formula  space group  method  conduction-band spin-splitting coefficient α [eV Å]
HgZnTe2  R3m  ML-r2SCAN with spin–orbit coupling  0.3809